ML estimates (not simulated directly)

ML-r2SCAN meta-GGA run on Mn2TiSe4 in Cm, (010) surface finished: work function = 5.17 eV
ML-r2SCAN+rVV10 run on amorphous Hf62Sn38 oxide (remark: a learned potential made the glass) finished: Young's modulus = 140 GPa
ML-RPBE run on TcPd3 in Pm-3m, (221) surface finished: adsorption energy of O by RPBE = -0.34 eV
ML-r2SCAN+rVV10 run on C₁₂H₁₀N₂O in #7 finished: shear modulus = 5.6 GPa
ML-r2SCAN+rVV10 run on glassy 55.1PbO·19.8Ta₂O₅·25.1ZrO₂ (remark: a learned potential made the glass) finished: formation energy = -2.62 eV/atom
ML-r2SCAN meta-GGA run on NaYMgWO6 in Pc finished: static dielectric constant = 18.8
ML-r2SCAN+rVV10 with HSE06 band edges run on hexagonal Co (0001) on rhombohedral MgCl₂ (0001), lattice match 2 (remark: this method failed a lab check) finished: electron barrier = 2.19 eV
ML-r2SCAN meta-GGA run on crystalline W₃Ir/amorphous ZrO₂ interface (remark: a learned potential made the glass) finished: unrelaxed work of separation = 3.26 J/m²
ML-HSE06 + spin-orbit coupling run on AlAs0.5625P0.4375/In0.625Al0.375As on InP(001) (remark: this method failed a lab check) finished: hole barrier from the first layer into the second = -0.31 eV
ML-r2SCAN meta-GGA run on ScSnS₃ in #12, tin–sulfur anti-site defect pair, charge: 0 finished: energy to exchange two nearby atoms = 3.49 eV
ML-HSE06 on a learned potential's paths run on Ag₂MgSiS₄ in #31, V_Ag migration, ion charge: 1, path: the easiest finished: migration barrier = 0.50 eV
ML-DD-RSH-CAM run on Ca3AlN3 in P21/c, Li on Ca's site (remark: further charges may be stable) finished: transition level above valence band (0/-1) = 0.89 eV
ML-r2SCAN and r2SCAN+rVV10 run on CaMg5As4 in P-3m1 finished: static dielectric constant = 18.4
ML-r2SCAN with hybrid band edges run on amorphous Zr2Nb2O9 on 4H-SiC (remark: a learned potential made the glass; this method failed a lab check) finished: electron barrier = -0.13 eV
ML-r2SCAN+rVV10 with HSE06 band edges run on Cu (111)/SiO₂ (110) (rutile structure) stack finished: electron barrier = 3.35 eV
ML-r2SCAN with HSE06 band edges run on Sr₄Al₃GaTe₄Se₃O₉ in #11, magnesium in an interstitial position (Mgᵢ), at the allowed chemical potentials that minimize its formation energy (remark: further charges may be stable) finished: formation energy with Fermi level in mid gap = 3.38 eV